{"compound": "Ba2CO4", "space_group": "P21/m", "method": "ML-r²SCAN", "hole effective mass [m_0]": 3.8}
{"compound": "Pt2VGa", "space_group": "P4/mmm", "method": "ML-r²SCAN", "predicted band gap [eV]": 0.00}
{"compound": "Hf5TiFe4", "space_group": "P4/mmm", "method": "ML-r²SCAN", "bare plasma frequency ω_pl [eV]": 2.76}
{"compound": "amorphous B81La12Ge7 oxynitride with 17% N", "method": "ML-r2SCAN+rVV10", "remark": "a learned potential made the glass", "formation energy [eV atom⁻¹]": -2.33}
{"compound": "crystalline Mo3HfN4 on amorphous SiO2", "method": "ML-r²SCAN", "remark": "a learned potential made the glass", "unrelaxed interfacial separation energy per unit area [J/m^2]": 1.08}
{"compound": "MgPdAl", "space_group": "P21/c", "system": "(010) surface plane", "method": "ML-r²SCAN", "work function Φ [eV]": 4.16}
{"compound": "MgCdAs8", "space_group": "P-1", "method": "ML-HSE06", "predicted band gap [eV]": 0.57}
{"compound": "orthorhombic TiSi(001)/tetragonal HgCdTe2(001) [zincblende (100)] interface", "method": "ML-r2SCAN+rVV10 with HSE06 band edges", "remark": "this method failed a lab check", "Φ_Bn [eV]": -0.28}
{"compound": "Ba4Ca2YAgHf8O24", "space_group": "Pm", "system": "temperature: 300", "method": "ML-r²SCAN", "mean κ_lat at 300 K with no phonon–isotope scattering (r2SCAN phonon BTE) [W m-1 K-1]": 1.76}
{"compound": "GaBr2", "space_group": "C2/m", "method": "ML-r2SCAN+rVV10", "formation energy [eV atom⁻¹]": -0.82}
{"compound": "(Ag,Ga)O_x-inserted amorphous SiO2/HfO2 (inserted cations: 50% Ag, 50% Ga)", "method": "ML-r²SCAN", "remark": "a learned potential made the glass; this method failed a lab check; the HfO2 is largely crystalline", "ΔV_th [V]": -0.620}
{"compound": "Fm-3m Pt(110) on I-42m Cu2ZnGeSe4(001)", "method": "ML-r2SCAN+rVV10 with HSE06 band edges", "remark": "this method failed a lab check", "Φ_Bn [eV]": 0.19}
{"compound": "monolayer h-BN contacted by Ni(111)", "method": "ML-r2SCAN+rVV10", "unrelaxed separation energy per unit area [J/m^2]": 0.79}
{"compound": "Li12Mg3Cu4Ge", "space_group": "C2/c", "system": "(11-1) surface plane", "method": "ML-r²SCAN", "ΔE_O* (r2SCAN) [eV]": -2.42}
{"compound": "monolayer WSSe (S side down) contacted by Tl(0001)", "method": "ML-r2SCAN+rVV10 with HSE06 band edges", "remark": "this method failed a lab check", "Φ_Bn [eV]": 0.21}
{"compound": "amorphous B0.8Ta0.2O1.7 in contact with 4H-SiC", "method": "ML-r2SCAN with hybrid band edges", "remark": "a learned potential made the glass; this method failed a lab check", "electron barrier height [eV]": 1.57}
{"compound": "BaGe4Pt14Rh2", "space_group": "P1", "method": "ML-r²SCAN", "resistivity ρ at 300 K [μΩ cm]": 59}
{"compound": "Nd7Al8HfO24", "space_group": "R32", "system": "(11-20) surface plane", "method": "ML-r²SCAN", "surface formation energy [J/m^2]": 1.57}
{"compound": "interface of β-In0.25Al0.75GaO3 with β-Ga0.75Al1.25O3, pseudomorphic on β-Al0.75Ga1.25O3(010)", "method": "an ML model of a dielectric-dependent hybrid with spin–orbit coupling", "remark": "this method failed a lab check", "conduction band discontinuity ΔE_c (positive if higher in β-Al1.25Ga0.75O3) [eV]": 0.87}
{"compound": "crystalline NbRu–amorphous Al2O3 interface, with 2 interfacial O atoms per nm²", "method": "ML-r²SCAN", "remark": "a learned potential made the glass", "unrelaxed interfacial separation energy per unit area [J/m^2]": 2.72}
{"compound": "NaSrScCr2F12", "space_group": "Pma2", "method": "ML-r2SCAN+U", "predicted band gap [eV]": 3.74}
{"compound": "Hf3Ru4Mn", "space_group": "I4/mcm", "method": "ML-r²SCAN", "formation energy [eV atom⁻¹]": -0.62}
{"compound": "InMg–amorphous ZrO2 interface, with 4.5 interfacial O atoms per nm²", "method": "ML-r²SCAN", "remark": "a learned potential made the glass; this method failed a lab check", "metal gate effective work function [eV]": 3.71}
{"compound": "Cd5In7Ag42Bi9", "space_group": "P-6m2", "system": "(10-12) surface plane", "method": "ML-r2SCAN+rVV10", "work function Φ [eV]": 4.30}